Machine-learning estimates for materials that may not exist

ML-r²SCAN with HSE06 band edges run on V3Sn on ZnO(10-10) (remark: this method failed a lab check) finished: n-type barrier height = -0.21 eV
ML-r2SCAN run on a-SiYTiOxNy (Si:Y:Ti = 50:43:7, O:N = 60:40) (remark: a learned potential made the glass) finished: predicted gap with tail states = 2.54 eV
ML-r²SCAN+rVV10 with HSE06 band edges run on CuAsO2 in Pnma, Cu self-interstitial (Cu_{i}), under the most favorable growth conditions for the defect (remark: further charges may be stable) finished: midgap formation energy = 1.80 eV
ML-r2SCAN run on amorphous Ta37Zn33Sn19In11 oxide (remark: a learned potential made the glass) finished: static relative permittivity = 16.7
ML-r2SCAN run on Ti6TaV7Te26 in P-3 finished: predicted Eg = 0.00 eV
ML-r2SCAN run on a-Si0.74B0.21P0.05O1.92 (remark: a learned potential made the glass) finished: static relative permittivity = 3.72
ML-r²SCAN with HSE06's shift run on amorphous As8Se26Te66 (remark: a learned potential made the glass; this method failed a lab check) finished: predicted Tauc gap = 0.61 eV
ML-r²SCAN+rVV10 run on a-Al0.5Hf0.33Zn0.17O1.58 (remark: a learned potential made the glass) finished: Young's modulus = 142 GPa
ML-r²SCAN+rVV10 run on a-Si0.7Nb0.19Sr0.11O1.985 (remark: a learned potential made the glass) finished: ΔEf = -2.99 eV/atom
ML-r²SCAN+rVV10 run on C7H5BrO2 in P21/c, (102) face finished: ionization potential = 5.75 eV
ML-r2SCAN run on Hg6Ta3Pd2S6 in P321 finished: K0 = 47.9 GPa
ML-r²SCAN+rVV10 run on a-Hf0.55La0.2Si0.19Ge0.06O1.9 (remark: a learned potential made the glass) finished: Young's modulus = 108 GPa
ML-HSE06 + spin-orbit coupling run on In0.75Ga0.25As0.875P0.125–InAsP (P fraction 0.75) heterointerface (substrate: InP(001)) (remark: this method failed a lab check) finished: hole barrier from In0.75Ga0.25As0.875P0.125 into InAs0.25P0.75 = 0.28 eV
ML-PBEsol run on Y6Ir2Ga in Immm, (112) surface finished: surface energy = 1.20 J m⁻²
ML-r²SCAN+rVV10 run on stack of two AgBiP2S6 monolayers (remark: this method failed a lab check) finished: interlayer separation energy = 0.267 J m⁻²
ML-HSE06 run on InGa3O6 in P-1, H interstitial (H_{i}) (remark: further charges may be stable) finished: charge-state transition level (+/0) referenced to the VBM = 3.75 eV
ML-r2SCAN run on LaY3S6 in P21/m finished: low-frequency dielectric constant = 15.4
an ML model of a dielectric-dependent hybrid + spin-orbit coupling run on NaTaO3/NaSbO3 on KTaO3(001) (remark: this method failed a lab check) finished: electron barrier from NaTaO3 into NaSbO3 = -1.68 eV
ML-r2SCAN run on Cd6PbI14 in R-3, (0001) face finished: ionization potential = 6.42 eV
ML-r2SCAN run on Sn2SrSe3 in P-3m1 finished: predicted Eg = 0.66 eV
ML-r²SCAN+rVV10 run on a-Al0.59La0.36Zr0.05O1.525 (remark: a learned potential made the glass) finished: ΔEf = -3.47 eV/atom
ML-r2SCAN run on LuTi gate on amorphous HfO2, with 2 interfacial O atoms per nm² (remark: a learned potential made the glass) finished: work of adhesion Wad for rigid separation = 4.20 J m⁻²
ML-r²SCAN+rVV10 run on bcc W (110)/RbN3 (100) (remark: this method failed a lab check) finished: work of interfacial separation = 1.32 J m⁻²
ML-r2SCAN run on Nb2V3Ni in R-3m, (0001) face finished: surface energy = 2.82 J m⁻²
ML-r2SCAN run on FeNb gate on amorphous ZrO2, with 7 interfacial O atoms per nm² (remark: a learned potential made the glass; this method failed a lab check) finished: EWF = 4.15 eV
ML-r²SCAN, quasi-harmonic to first order run on OsAs3 in Im-3 finished: mean linear thermal expansion coefficient at room temperature from r2SCAN = 6.3 ppm/°C
ML-r²SCAN+rVV10 run on a-Zr0.21Nb0.12Sb0.08Se0.59 (remark: a learned potential made the glass) finished: Young's modulus = 45.1 GPa
ML-HSE06 run on CsGaCr2O8 in P3m1 finished: predicted Eg = 3.81 eV
ML-HSE06 + spin-orbit coupling run on In0.25Ga0.75As0.125P0.875–InAlP (In fraction 0.125) heterointerface (substrate: AlP(001)) (remark: this method failed a lab check) finished: electron barrier from In0.25Ga0.75As0.125P0.875 into In0.125Al0.875P = -0.47 eV
ML-r²SCAN+rVV10 run on Zn2InF8 in P-1 finished: predicted Eg = 0.00 eV
ML-r²SCAN+rVV10 with HSE06 band edges run on ScPt (110) on SiSe2 (100), fit 2 (remark: this method failed a lab check) finished: n-type barrier height = 0.44 eV
ML-r²SCAN+rVV10 run on Fm-3m Al(100) on P42/mnm MgF2(110) (remark: this method failed a lab check) finished: work of interfacial separation = 0.36 J m⁻²